Properties predicted by machine learning

[an ML model of a dielectric-dependent hybrid+SOC] BaSnO3/BaGe0.75Ti0.25O3 interface, (001) orientation, at the in-plane lattice constant of BiScO3 (remark: this method failed a lab check): hole barrier from the first layer into the second = -0.76 eV
[ML-r²SCAN+rVV10] SSeSn2 (#160): plasma frequency = 0.98 eV
[ML-r²SCAN+U] C10H8N6O4Tl2 (#14), neutral O monovacancy (V_O), at the O-rich extreme: formation energy = 2.43 eV
[ML-r2SCAN] Th2Co7 (R-3m): predicted band gap = 0.00 eV
[ML-HSE06] IrN8Sb24Sn15Zn16 (#1): predicted band gap = 0.00 eV
[ML-r2SCAN] Co3Hg6Ir4NiSi2 (#47): formation energy = 0.02 eV per atom
[ML-r2SCAN] IrMn12O2RuZn2 (#216): formation energy = -0.43 eV per atom
[ML-r²SCAN+rVV10] Bi (0001)/GaPO4 (01−12) (remark: this method failed a lab check): work of separation = 0.32 J/m²
[ML-r²SCAN with HSE06 band edges] Hf2Pd/Ge (100) stack (remark: this method failed a lab check): electron barrier = 0.44 eV
[ML-r²SCAN+rVV10] Pt (001)/B-ended AlB2 (10−14) (remark: this method failed a lab check): work of separation = 4.50 J/m²
[ML-r2SCAN] HfScC (P4/mmm): predicted band gap = 0.00 eV
[ML-r²SCAN+D4] AlTeI (Pnma), (010) surface: ionization potential = 6.12 eV
[ML-r²SCAN+rVV10] Cu10Si17H10C17N2F4 (P-43m): hole mass = 1.98 m_e
[ML-r2SCAN] crystalline Ta3HfN4/amorphous HfO2 interface, with 4.5 interfacial O atoms per nm² (remark: a learned potential made the glass): unrelaxed work of separation = 4.91 J/m²
[ML-r2SCAN] W6PtSi (Pm-3), (201) surface: work function = 4.66 eV
[ML-r²SCAN+U+rVV10] Br8Ca2MnSr (#10): mean electron effective mass = 3.0 electron masses
[ML-r²SCAN and r²SCAN+rVV10] Na2In6Rh2Se5S4 (R3m): static dielectric constant = 17.6
[ML-r²SCAN+rVV10] Fm-3m InTe(110) on P42/mnm CoGa3(111) (remark: this method failed a lab check): work of separation = 1.27 J/m²
[ML-r2SCAN] Co2Si/AlAs (110) stack: interface energy = 1.61 J/m²
[ML-r2SCAN] AuInMg2S4(110) surface (#121), from the bulk band edges: ionization potential = 5.99 eV
[ML-r²SCAN on a learned potential's paths] Sc6Ag2PdPt3 (Pm-3m), Pt migration by the interstitial mechanism, path: the easiest: migration barrier = 0.77 eV
[ML-HSE06] Y2(CN2)3 (R-3c), Zr on Y's site (remark: further charges may be stable): transition level above valence band (0/-1) = 4.35 eV
[ML-r²SCAN+rVV10] Ba3PoSe2(20-21) surface (#164): surface energy = 0.56 J/m²
[ML-r²SCAN+rVV10] amorphous Si80P12W8 oxide (remark: a learned potential made the glass): Young's modulus = 60 GPa
[ML-r²SCAN+rVV10] Al3MgScTe7 (#2): hole mass = 0.91 m_e
[ML-r²SCAN+rVV10] amorphous tantalum zirconium oxide (Ta0.66Zr0.34O2.33) (remark: a learned potential made the glass): formation energy = -3.22 eV/atom
[ML-r²SCAN with HSE06 band edges] BeO (#216), O monovacancy (V_O), at the chemical potential limit most favorable to the defect (remark: further charges may be stable): formation energy with Fermi level in mid gap = 2.21 eV
[ML-TASK] Ba4O18PbTiV4 (#2): predicted band gap = 3.06 eV
[ML-r²SCAN with HSE06 band edges] AlGaO3 (#12), Mg replacing Ga (Mg_Ga) (remark: further charges may be stable): transition level above valence band (0/-1) = 1.51 eV
[ML-r²SCAN+rVV10] amorphous aluminum titanium hafnium oxide (Al0.36Ti0.34Hf0.3O1.82) (remark: a learned potential made the glass): Young's modulus = 142 GPa
[ML-r²SCAN+rVV10] Cu (111)/Ni2B (112) (remark: this method failed a lab check): work of separation = 3.63 J/m²
[ML-r2SCAN] LaIrCa (P-62m): shear modulus = 24.3 GPa